Surrogate-model predictions

Crystal, Theory, Remark, Work of separation [J/m²]
Bi (0001) bonded to W5Si3-structured Mo5Si3 (101), surrogate r2SCAN+rVV10, "this method has passed no lab check, and failed one on pairs that react", 1.7
Ag2F (01-11)/RuAl2 (101) interface, surrogate r2SCAN+rVV10, this method failed a lab check: work of separation, 2.3